Estimates for ideal, clean interfaces

* cubic CsPbBr₃(110) with a cubic MgTe₂(110) overlayer: ML-r2SCAN+rVV10 ideal work of separation (W_sep) 0.51 J m⁻²
* Im-3m Fe(110) on I-42d ZnGeAs2(100): ML-r2SCAN+rVV10 (remark: this method failed a lab check: work of separation) ideal work of separation (W_sep) 2.56 J m⁻²
* Hf(0001) on a VB(111) substrate: ML-r2SCAN+rVV10 (remark: this method has passed no lab check, and failed one on pairs that react) separation work 4.64 J m⁻²
* cubic Li₂S(111) with a γ′-Cu₃Al(001) overlayer: ML-r2SCAN+rVV10 (remark: this method failed a lab check: work of separation) ideal work of separation (W_sep) 0.65 J m⁻²
* Fm-3m Rh2P(111) on Pnma HfSi(001): ML-r2SCAN+rVV10 ideal work of separation (W_sep) 3.93 J m⁻²
* fcc Pt(110) with a CrB-type NiB(111) overlayer: ML-r2SCAN+rVV10 ideal work of separation (W_sep) 3.98 J m⁻²
* Fm-3m Ir(100) on I-42m Cu2ZnGeSe4(001): ML-r2SCAN+rVV10 (remark: this method failed a lab check: work of separation) ideal work of separation (W_sep) 2.15 J m⁻²
* rhombohedral Ba₃Nb₂O₈(01-12) with a fcc Au(110) overlayer: ML-r2SCAN+rVV10 (remark: this method failed a lab check: work of separation) ideal work of separation (W_sep) 0.66 J m⁻²
* Fm-3m HfB12(100) on Pnma TiSi(110): ML-r2SCAN+rVV10 ideal work of separation (W_sep) 3.26 J m⁻²
* cubic ScS(100) with a hexagonal Mg(0001) overlayer: ML-r2SCAN+rVV10 ideal work of separation (W_sep) 0.8 J m⁻²
* CsCl-type TbZn(110) with an antiperovskite Ti₃InN(110) overlayer: ML-r2SCAN+rVV10 ideal work of separation (W_sep) 3.1 J m⁻²
* α-Ti₃SiC₂(0001) with a rhombohedral SrSn₂As₂(0001) overlayer: ML-r2SCAN+rVV10 ideal work of separation (W_sep) 2.05 J m⁻²
* Cmcm TaB(111) on Fd-3m SrPd2(100): ML-r2SCAN+rVV10 ideal work of separation (W_sep) 2.96 J m⁻²
* cubic BaF₂(111) with a hexagonal LaSeF(10-12) overlayer: ML-r2SCAN+rVV10 ideal work of separation (W_sep) 0.78 J m⁻²
* orthorhombic Ag₂BaSnSe₄(001) with a cubic SrTe(100) overlayer: ML-r2SCAN+rVV10 ideal work of separation (W_sep) 0.35 J m⁻²
* tetragonal ZrO₂(100) with a cubic Nb₃Sn(110) overlayer: ML-r2SCAN+rVV10 (remark: this method failed a lab check: work of separation) ideal work of separation (W_sep) 2.46 J m⁻²